README: all listed values are machine-learned estimates of what the stated method would give and should not be cited as calculations or measurements. Some random noise has been added.

Within the ML-predicted DFT (r2SCAN) approximation, the dopant segregation energy for the Sn_Si substitutional defect sitting between the NbN film and the Si(001) surface (remark: an idealized interface) takes the value about -0.1 eV.
In this work, the interfacial segregation energy for the gold interstitial placed at the NiAs2-on-Si(001) interface (remark: an idealized interface) at the ML-predicted DFT (r2SCAN) level is -2.30 eV.
ML-predicted DFT (r2SCAN) segregation energy per atom (most stable interface position minus a position inside the semiconductor) for one sodium atom in an interstitial position at the Si(111) face beneath a layer of PdSn (relaxed from COD 9008938) (remark: an idealized interface): -2.5 eV.
ML-predicted DFT (r2SCAN) interface segregation energy for a single carbon atom replacing Si at the interface of Si(111) with an overlayer of WGe2 (remark: an idealized interface): -0.1 eV.
Evaluating the segregation energy (energy change on moving the dopant from inside the semiconductor to its most stable interface site) for sulfur substituting for Ge where YPt3 meets Ge(110) (remark: an idealized interface) with ML-predicted DFT (r2SCAN) gives -2.6 eV.
System: boron on a host lattice site at the interface that Si(110) forms with Al (remark: an idealized interface); functional: ML-predicted DFT (r2SCAN); energy of segregation (dopant at the optimal interface site minus dopant in the semiconductor): about -0.59 eV.
The entry for the GdSi2/Si(001) heterointerface hosting the Cr_i defect (remark: an idealized interface) records the ML-predicted DFT (r2SCAN) segregation energy as -1.93 eV.
Applied to the carbon-on-Si substitution placed at the PdCu3 (relaxed from COD 5910109)-on-Si(111) interface (remark: an idealized interface), ML-predicted DFT (r2SCAN) gives the bulk-to-interface transfer energy (dopant energy at the best interface site minus that in the semiconductor) as -1.1 eV.
The ML-predicted DFT (r2SCAN) data give the segregation energy (best interface site versus semiconductor bulk, negative values favour pile-up) for one sulfur atom in an interstitial position at the junction of Al and SiGe(001) (remark: an idealized interface) as about -3.79 eV.
The ML-predicted DFT (r2SCAN) result for the interfacial segregation energy of carbon occupying one Si site where SrGe meets Si(110) (remark: an idealized interface) is -0.91 eV.
Entry for an extra titanium atom between lattice sites at the junction of Tl and Ge(110) (remark: an idealized interface): ML-predicted DFT (r2SCAN) segregation energy (energy change on moving the dopant from inside the semiconductor to its most stable interface site) = -1.63 eV.
This section concerns interstitial iron in the interfacial region of Mo3Ga/Si(001) (remark: an idealized interface), whose segregation energy (dopant energy at the best interface site minus that inside the semiconductor) in ML-predicted DFT (r2SCAN) is about -2.6 eV.
In ML-predicted DFT (r2SCAN), the segregation energy associated with the Hf2Cu/Si(001) heterointerface hosting arsenic occupying one Si site (remark: an idealized interface) is -0.9 eV.
If ML-predicted DFT (r2SCAN) is used for Mg on SiGe(110) with one boron atom in place of a host Si atom at the interface (remark: an idealized interface), the resulting segregation energy per dopant atom is 0.1 eV.
Within the ML-predicted DFT (r2SCAN) approximation, the segregation energy (final minus initial energy as the dopant leaves the semiconductor interior for the best interface site) for the Te_Ge substitutional defect in the interfacial region of TaSi2 (CrSi2 type)/Ge(111) (remark: an idealized interface) takes the value -1.7 eV.
